A fitted model's guesses for possibly hypothetical materials (not first-principles results):

* monoclinic Sr<sub>2</sub>CoTeO<sub>6</sub> in P2<sub>1</sub>/c: ML-r²SCAN+U, with HSE06's ε∞ static dielectric constant 14.5
* monoclinic Y<sub>2</sub>VBAl in P2/c: ML-r²SCAN+rVV10 E<sub>form</sub> -0.34 eV/atom
* HoLa2CaSi2B12 in #215: ML-GGA-PBEsol electron-phonon resistivity at 300 K 13.8 μΩ cm
* tetragonal Ca<sub>2</sub>In<sub>5</sub>O<sub>8</sub> in I4/mmm: ML-r²SCAN predicted band gap 0.00 eV
* B in an hcp Co matrix (T = 800 K): ML-r²SCAN ΔG<sub>seg</sub> at grain boundaries -1.28 eV
* SrCr2O4 in Fd-3m, (100) surface: ML-RPBE adsorption energy of atomic oxygen at the GGA-RPBE level 0.63 eV
* hexagonal La<sub>10</sub>Ga<sub>35</sub>Ir<sub>14</sub>Rh<sub>2</sub> in P-62m: ML-r²SCAN electron-phonon resistivity at 300 K 84 μΩ cm
* ZnSbRuS2 in C2/m: ML-r²SCAN and r²SCAN+rVV10 static dielectric constant 21.0
* Ca2InSn3 in Cmmm, (310) surface: ML-r²SCAN surface formation energy 0.55 J/m2
* face-centered cubic aluminum(100)/tetragonal copper zinc germanium sulfide (001) interface: ML-r²SCAN+rVV10 with HSE06 band edges (remark: this method failed a lab check) Schottky barrier Φ<sub>n</sub> 0.59 eV
* (101)-oriented Al2SmSn2 surface in No. 139: ML-r²SCAN vacuum work function 3.59 eV
* hexagonal YCo<sub>4</sub>Ga in P6/mmm, neutral missing Co atom (V<sub>Co</sub>), Co-rich: ML-r²SCAN defect formation energy 1.02 eV